- P63/mmc Hf0.53W0.47S2: ML-estimated band gap energy ~ 0.39 electron-volts
- BaBi2S4: ML-estimated band gap energy ~ 1.07 electron-volts
- Ba2Zn0.97Ca0.03N2: ML-estimated band gap energy ~ 1.15 electron-volts
- Ba3Fe4SiAg2Se12: ML-estimated band gap energy ~ 1.01 electron-volts